SiGe(100) with a NbIr3 overlayer | ML-r2SCAN with HSE06 band edges (remark: this method failed a lab check) | n-SBH: 0.70 eV
YAgAl4Ge2 [R-3m] | ML-r2SCAN | G-modulus: 51 GPa
LiCd2InS4 [Pmn21] | ML-r2SCAN | G-modulus: 16.8 GPa
K7SrAl7Sb8O34 [C2/c], H_i center, Δμ at the growth limit of lowest defect ΔH_f | ML-r2SCAN with HSE06 band edges (remark: further charges may be stable) | energy of defect formation with the Fermi level at the gap centre: 0.12 eV
Si(100) with a PtZn overlayer | ML-r2SCAN | areal energy density of the interface: 0.18 J/m^2
Ba2Pd4Se9 [P63/mmc] | ML-r2SCAN+D4 | formation energy per atom: -0.81 eV atom⁻¹
MnFe7TeAs7Se32 [Cmme] | ML-r2SCAN+U | bulk modulus K: 28.2 GPa
amorphous Si92Al7Ba1 oxide | an ML model of a learned potential | density: 2.23 g/cm3
Ba2Se3Te [P1] | ML-r2SCAN and r2SCAN+rVV10 | high-frequency relative permittivity: 7.31
ZrSnS3 [Pnma] | ML-r2SCAN | isotopically pure average lattice thermal conductivity at 300 K (r2SCAN, BTE): 1.94 W m⁻¹ K⁻¹
MgSnAsP [I212121], V_P center | ML-HSE06 (remark: further charges may be stable) | (0/-1) CTL above the VBM: 0.95 eV
HfSiS/1L-WSSe (Se side down) junction | ML-r2SCAN+rVV10 with HSE06 band edges (remark: this method failed a lab check) | n-SBH: 1.48 eV
hexagonal MoS2(0001)/BeGa2O4(100) (Pnma) interface | ML-r2SCAN+rVV10 with HSE06 band edges | valence-band edge of MoS2 above that of BeGa2O4: 1.14 eV
Rb2LaNpSe4 [P-3m1] | ML-r2SCAN+rVV10 | electron band mass: 0.59 m_e
IrP3O9 [P-1] | ML-r2SCAN | electron band mass: 3.6 m_e
R-3m TlBiTe2(11-20) on Fm-3m CrN(100) | ML-r2SCAN+rVV10 (remark: this method failed a lab check) | W_sep: 0.76 J/m^2
AgSi2BO6 [C2/c] | ML-r2SCAN | hole effective mass m_h*: 7.5 m_e
Bi2MgSe4 [P4122] | ML-r2SCAN | estimated E_gap: 1.22 eV
LiAg3Ta4O12(01-12) [R3c] | ML-r2SCAN | surface energy per unit area: 1.06 J/m^2
SrAu2Zn4(021) [Cmce] | ML-RPBE | nitrogen adsorption energy calculated with the RPBE functional: 0.59 eV
melt-quenched amorphous 35.2Al2O3–32.4HfO2–26.8SiO2–5.6La2O3 (mol%) | ML-r2SCAN (remark: a learned potential made the glass) | static dielectric constant: 10.9
Ba2LuCr2F14 [C2/c] | ML-r2SCAN+U | electron band mass: 29 m_e
CaIrSn [P4/nmm] | ML-r2SCAN+rVV10 | formation energy per atom: -0.60 eV atom⁻¹
3C-SiC(110) with an YCu5 overlayer | ML-r2SCAN with HSE06 band edges (remark: this method failed a lab check) | n-SBH: 0.67 eV
SrCa2PdO5 [Immm] | ML-r2SCAN | bulk modulus K: 129 GPa
Cu2Cd2O5 [Fdd2], F_O center | ML-HSE06 (remark: further charges may be stable) | (+1/0) CTL above the VBM: 1.00 eV
CaMg2Sb2(10-11)/In2O3(100) interface | ML-r2SCAN+rVV10 with HSE06 band edges | valence-band edge of CaMg2Sb2 above that of In2O3: 3.12 eV
KNd2NbO6 [C2/m] | ML-r2SCAN+U (remark: without LO-TO splitting) | highest phonon wavenumber at q = 0 (without LO–TO splitting): 795 cm^-1
AcSBr [P21/c] | ML-r2SCAN+rVV10 | hole effective mass m_h*: 1.52 m_e
NiB(010)/trigonal SiO2(10-10) | ML-r2SCAN+rVV10 (remark: this method failed a lab check) | W_sep: 1.93 J/m^2
InF3 [P-3c1], Mg_In center | ML-r2SCAN with HSE06 band edges (remark: further charges may be stable) | (0/-1) CTL above the VBM: 2.76 eV
In3Ag/ZrO2 | ML-r2SCAN (remark: a learned potential made the glass) | unrelaxed interfacial separation energy per unit area: 0.42 J/m^2